ML estimates for real and hypothetical materials (not first-principles results).

At the ML-r2SCAN meta-GGA level, Mg₂CdHgS₄ [#31] shows a r2SCAN electronic dielectric constant of 4.9.

According to ML-r²SCAN and HSE06, NaCuTe [#109] has an electronic part of the relative permittivity (εel) of 6.9.

At the ML-PBEsol+U, on the structure from r²SCAN+U level, NiAlO(AsO₄) [#62] shows an electronic part of the relative permittivity (εel) of 3.5.

At the ML-HSE06 hybrid DFT level, Mg₂Al₂Se₄S [#156] shows an electronic part of the relative permittivity (εel) of 5.1.

At the ML-r2SCAN meta-GGA level, Mg₂Zn₃Cd₃Se₄S₄ [#1] shows an electronic part of the relative permittivity (εel) of 5.4.

At the ML-HSE06 hybrid DFT level, Be₃Mn₄Si₃O₁₂Se [#218] shows an electronic part of the relative permittivity (εel) of 3.0.

According to ML-r2SCAN meta-GGA, Li4Al3Hf3Nb5O25 [P212121] has an electronic part of the relative permittivity (εel) of 4.3.

At the ML-r2SCAN meta-GGA level, BeIn2SnP4 [P1] shows a r2SCAN electronic dielectric constant of 10.

According to ML-r2SCAN meta-GGA, barium tetrafluoroborate [#166] has a r2SCAN electronic dielectric constant of 2.0.

According to ML-HSE06 hybrid DFT, CuZnF5 [P21/c] has an electronic part of the relative permittivity (εel) of 3.0.

According to ML-r2SCAN meta-GGA, Ti2(SeO4)3 [R-3] has an electronic part of the relative permittivity (εel) of 3.8.

According to ML-r2SCAN meta-GGA, yttrium oxytungstate [#19] has an electronic part of the relative permittivity (εel) of 4.3.

According to ML-r²SCAN+U and HSE06, BaVNi₂F₉ [#166] has an electronic part of the relative permittivity (εel) of 2.4.

According to ML-HSE06 hybrid DFT, FrCeAuSe3 [Cmcm] has an electronic part of the relative permittivity (εel) of 7.0.

At the ML-r2SCAN meta-GGA level, KMoAsO₆ [#74] shows a r2SCAN electronic dielectric constant of 4.7.

According to ML-r²SCAN+U+rVV10 and HSE06, LaCeO2Cl2 [P4mm] has an electronic part of the relative permittivity (εel) of 3.8.